# Learned estimates of DFT results for real and hypothetical materials (not simulated directly)

ML-DFT (r2SCAN) run on Pb₃Ag₁₀S₂F₄ [I4/mmm, No. 139] finished: E_f = -0.69 eV atom⁻¹
ML-DFT (r2SCAN) run on Pd₁₁Bi₃Co₃ [P4/nmm, No. 129] finished: E_f = -0.09 eV atom⁻¹